Learned estimates of DFT results (not simulated directly):

## melt-quenched amorphous SiAlLaON (24.1 at.% Si, 11.5 at.% Al, 1.5 at.% La, 53.5 at.% O and 9.4 at.% N)
ML-HSE results
remark: a learned potential made the glass
estimated electronic gap counting tail states: 4.80 eV

## melt-quenched amorphous Se-Ge-Si-Ga (33 at.% Ge, 5 at.% Si and 4 at.% Ga, balance Se)
ML-HSE results
remark: a learned potential made the glass
estimated gap without tail states: 2.15 eV

## melt-quenched amorphous As-Se-Te-Ga (30 at.% Se, 16 at.% Te and 11 at.% Ga, balance As)
ML-HSE results
remark: a learned potential made the glass
estimated gap without tail states: 1.72 eV

## melt-quenched amorphous silicon yttrium oxide (Si₀.₉₅Y₀.₀₅O₁.₉₇₅)
ML-r²SCAN results
remark: a learned potential made the glass
estimated electronic gap counting tail states: 5.18 eV

## melt-quenched amorphous silicon aluminum scandium oxide (Al/(Si+Al+Sc) = 0.33, Sc/(Si+Al+Sc) = 0.07)
ML-HSE results
remark: a learned potential made the glass
estimated electronic gap counting tail states: 5.71 eV

## melt-quenched amorphous SiAlSrON (25.07 at.% Si, 12.16 at.% Al, 0.76 at.% Sr, 47.75 at.% O and 14.26 at.% N)
ML-r²SCAN results
remark: a learned potential made the glass
estimated electronic gap counting tail states: 3.79 eV

## melt-quenched amorphous aluminum silicon yttrium oxide (Al₀.₇₆Si₀.₁₇Y₀.₀₇O₁.₅₈₅)
ML-HSE results
remark: a learned potential made the glass
estimated electronic gap counting tail states: 5.41 eV

## melt-quenched amorphous Se-Ge-Sb (19 at.% Ge and 15 at.% Sb, balance Se)
ML-HSE results
remark: a learned potential made the glass
estimated gap without tail states: 2.23 eV

## melt-quenched amorphous tantalum aluminum magnesium oxide (Al/(Ta+Al+Mg) = 0.33, Mg/(Ta+Al+Mg) = 0.18)
ML-r²SCAN results
remark: a learned potential made the glass
estimated electronic gap counting tail states: 3.84 eV

## melt-quenched amorphous GeAlTiON (30.5 at.% Ge, 4.4 at.% Al, 1.5 at.% Ti, 50.3 at.% O and 13.4 at.% N)
ML-r²SCAN results
remark: a learned potential made the glass
estimated electronic gap counting tail states: 2.71 eV

## melt-quenched amorphous YLaSiON (15.7 at.% Y, 14.1 at.% La, 10.5 at.% Si, 47.8 at.% O and 11.9 at.% N)
ML-r²SCAN results
remark: a learned potential made the glass
estimated electronic gap counting tail states: 3.17 eV

## melt-quenched amorphous Se-Sb-As (16 at.% Sb and 9 at.% As, balance Se)
ML-r2SCAN+D3 results
remark: a learned potential made the glass
estimated gap without tail states: 1.21 eV

## melt-quenched amorphous SiScON (22.4 at.% Si, 17.6 at.% Sc, 37.2 at.% O and 22.8 at.% N)
ML-r²SCAN results
remark: a learned potential made the glass
estimated electronic gap counting tail states: 3.10 eV

## melt-quenched amorphous S-Sb-Te (25 at.% Sb and 11 at.% Te, balance S)
ML-r2SCAN+D3 results
remark: a learned potential made the glass
estimated gap without tail states: 1.22 eV

## melt-quenched amorphous tellurium scandium oxide (Te₀.₈₈Sc₀.₁₂O₁.₉₄)
ML-HSE results
remark: a learned potential made the glass
estimated electronic gap counting tail states: 3.39 eV

## amorphous Sb54Sc46 oxynitride with 31% N
ML-r²SCAN results
remark: a learned potential made the glass
estimated electronic gap counting tail states: 2.28 eV

## melt-quenched amorphous Se-S-Ge-Ga (23 at.% S, 21 at.% Ge and 6 at.% Ga, balance Se)
ML-HSE results
remark: a learned potential made the glass
estimated gap without tail states: 2.43 eV

## amorphous Si14Se32Te54
ML-HSE results
remark: a learned potential made the glass
estimated gap without tail states: 1.59 eV

## melt-quenched amorphous SiLaAlON (19.3 at.% Si, 15.7 at.% La, 5.2 at.% Al, 38.8 at.% O and 20.9 at.% N)
ML-HSE results
remark: a learned potential made the glass
estimated electronic gap counting tail states: 4.14 eV

## amorphous Ga38Ge14Te48
ML-HSE results
remark: a learned potential made the glass
estimated gap without tail states: 1.68 eV

## amorphous Y35Al29Si25Ta11 oxide
ML-r²SCAN results
remark: a learned potential made the glass
estimated electronic gap counting tail states: 4.27 eV

## amorphous Mg45Al42Fe13 oxide
ML-r²SCAN results
remark: a learned potential made the glass
estimated electronic gap counting tail states: 3.27 eV

## amorphous Al45Si29Mg26 oxide
ML-HSE results
remark: a learned potential made the glass
estimated electronic gap counting tail states: 5.26 eV

## melt-quenched amorphous gallium strontium aluminum oxide (Sr/(Ga+Sr+Al) = 0.28, Al/(Ga+Sr+Al) = 0.21)
ML-HSE results
remark: a learned potential made the glass
estimated electronic gap counting tail states: 4.48 eV

## melt-quenched amorphous Se-As-Ge (23 at.% As and 12 at.% Ge, balance Se)
ML-HSE results
remark: a learned potential made the glass
estimated gap without tail states: 2.33 eV

## melt-quenched amorphous SiSrYON (23.6 at.% Si, 9.6 at.% Sr, 6.8 at.% Y, 46.2 at.% O and 13.8 at.% N)
ML-HSE results
remark: a learned potential made the glass
estimated electronic gap counting tail states: 4.46 eV

## melt-quenched amorphous strontium silicon aluminum tantalum oxide (Si/(Sr+Si+Al+Ta) = 0.32, Al/(Sr+Si+Al+Ta) = 0.23, Ta/(Sr+Si+Al+Ta) = 0.12)
ML-r²SCAN results
remark: a learned potential made the glass
estimated electronic gap counting tail states: 4.26 eV

## melt-quenched amorphous AlSiON (22.9 at.% Al, 16.6 at.% Si, 46.6 at.% O and 13.9 at.% N)
ML-r²SCAN results
remark: a learned potential made the glass
estimated electronic gap counting tail states: 3.54 eV

## melt-quenched amorphous AlSiON (23.5 at.% Al, 15.7 at.% Si, 49.3 at.% O and 11.6 at.% N)
ML-HSE results
remark: a learned potential made the glass
estimated electronic gap counting tail states: 4.53 eV

## melt-quenched amorphous Te-S-As-Ge (31 at.% S, 9 at.% As and 5 at.% Ge, balance Te)
ML-r2SCAN+D3 results
remark: a learned potential made the glass
estimated gap without tail states: 1.12 eV

## amorphous Ge24Si12Te38Se26
ML-HSE results
remark: a learned potential made the glass
estimated gap without tail states: 1.63 eV

## melt-quenched amorphous titanium silicon lanthanum oxide (Si/(Ti+Si+La) = 0.34, La/(Ti+Si+La) = 0.07)
ML-HSE results
remark: a learned potential made the glass
estimated electronic gap counting tail states: 4.30 eV